Properties predicted by machine learning for materials that may not exist.

With ML-HSE06, we obtain for the (110) surface plane of Ni(BCl4)Cl (C2/c) (from the bulk band edges) an E_vac − E_VBM of 8.53 eV.
Calculations on the (2-11) surface plane of K9CdAg3Hg2Sb6 (P1) (from the bulk band edges) with ML-r2SCAN yield an E_vac − E_VBM of 3.26 eV.
Calculations on the (010) surface plane of RaCdSiTe4 (Ama2) (from the bulk band edges) with ML-HSE06 yield an E_vac − E_VBM of 5.04 eV.
Calculations on the (0001) surface of CaFePuO6 (P-31c) (from the bulk band edges) with ML-HSE06 yield an E_vac − E_VBM of 7.91 eV.
With ML-r2SCAN, we obtain for the (101) surface of Ca2TeO5 (Pnma) (from the bulk band edges) an E_vac − E_VBM of 5.85 eV.
With ML-HSE06, we obtain for the (010) surface plane of Ca2ZnO3 (C2/c) (from the bulk band edges) an E_vac − E_VBM of 4.71 eV.
With ML-r²SCAN+rVV10, we obtain for the (010) surface plane of Ce3Y2O15 (Cmcm) (from the bulk band edges) an E_vac − E_VBM of 6.72 eV.
With ML-HSE06, we obtain for the (110) surface plane of AcVO3 (Imma) (from the bulk band edges) an E_vac − E_VBM of 4.43 eV.
Calculations on the (001) surface plane of BaGeSi4O10 (P21212) (from the bulk band edges) with ML-HSE06 yield an E_vac − E_VBM of 5.65 eV.
With ML-HSE06, we obtain for the (10-10) surface plane of Sr3Se2S (P-3m1) (from the bulk band edges) an E_vac − E_VBM of 4.48 eV.
With ML-r2SCAN, we obtain for the (011) surface plane of BeS (Pnma) (from the bulk band edges) an E_vac − E_VBM of 6.73 eV.
With ML-HSE06, we obtain for the (001) surface of AgZn2LaSe4 (I-42m) (from the bulk band edges) an E_vac − E_VBM of 5.94 eV.
With ML-HSE06, we obtain for the (001) surface plane of C14H21NO3 (P21) (from the bulk band edges) an E_vac − E_VBM of 5.79 eV.
Calculations on the (001) surface plane of Sc2ZnSe2S4 (Pc) (from the bulk band edges) with ML-r2SCAN yield an E_vac − E_VBM of 6.02 eV.
Calculations on the (010) surface plane of AlSe2 (P-1) (from the bulk band edges) with ML-HSE06 yield an E_vac − E_VBM of 5.78 eV.
With ML-r²SCAN+U, we obtain for the (11-20) surface plane of RbMnCrF6 (P312) (from the bulk band edges) an E_vac − E_VBM of 6.22 eV.
With ML-r²SCAN+rVV10, we obtain for the (001) surface plane of RbSeCN (P-42m) (from the bulk band edges) an E_vac − E_VBM of 5.55 eV.
Calculations on the (021) surface of CdScO(BO3) (Pnma) (from the bulk band edges) with ML-HSE06 yield an E_vac − E_VBM of 7.40 eV.
With ML-HSE06, we obtain for the (10-10) surface plane of YN (P63mc) (from the bulk band edges) an E_vac − E_VBM of 3.65 eV.
With ML-r²SCAN+rVV10, we obtain for the (011) surface plane of K2CuNbS4 (Fddd) (from the bulk band edges) an E_vac − E_VBM of 4.42 eV.
With ML-HSE06, we obtain for the (11-26) surface plane of In2Te2S (R3m) (from the bulk band edges) an E_vac − E_VBM of 6.05 eV.
With ML-HSE06, we obtain for the (041) surface of Sr2ZrO4 (Pbam) (from the bulk band edges) an E_vac − E_VBM of 5.25 eV.
Calculations on the (100) surface plane of Ba3Ca2Zr3F22 (Pnn2) (from the bulk band edges) with ML-r2SCAN yield an E_vac − E_VBM of 8.63 eV.
With ML-HSE06, we obtain for the (103) surface of Hg2CdZnTe4 (I-4) (from the bulk band edges) an E_vac − E_VBM of 5.44 eV.